Properties predicted by machine learning for real and hypothetical materials (not simulated directly).

Q: What does ML-DFT-r2SCAN give for the AgOs4Ta3 (1 0 3) surface (#141)?
A: The surface energy is 2.9 J/m2.

Q: What does ML-DFT-r2SCAN give for the Ir6Li3Ru (10-11) surface (#187)?
A: The r2SCAN-calculated adsorption energy E_ads for NH3 is -1.3 eV.

Task: estimate the ML-r2SCAN+rVV10 result for I4MnSr (#12).
Answer: m_h* 1.4 m_0

Q: What does ML-r2SCAN+rVV10 give for ordered Mg0.25Cd0.5Zn0.25Te (#82)?
A: The effective mass of electrons is 0.14 m_0.

Q: What does ML-DFT-HSE06 give for C9H7BO7 (#2)?
A: The estimated band gap E_g is 3.9 eV.

Q: What does ML-DFT-r2SCAN give for the (001) surface of Al4Si3O12 (P-1)?
A: The surface energy is 1.0 J/m2.

Q: What does ML-r2SCAN with HSE06 band edges give for Se on Ge's site in Mg2GeSe4 (Pnma) (in the growth that favours it most) (remark: further charges may be stable)?
A: The formation energy ΔE_f with the Fermi level at the center of the bandgap is 1.7 eV.

Q: What does ML-DFT-r2SCAN give for Ga2N4Sr3 (#12)?
A: The B_0 is 91 GPa.